ML estimates for possibly hypothetical materials.

formula	space group	functional	result
Hf$_{4}$VC$_{4}$	I4/m, #87	ML-DFT (r2SCAN)	Poisson's ratio ν 0.210
MgCu$_{3}$Sn	R-3, #148	ML-DFT (r2SCAN)	smallest principal plasma frequency 5.23 eV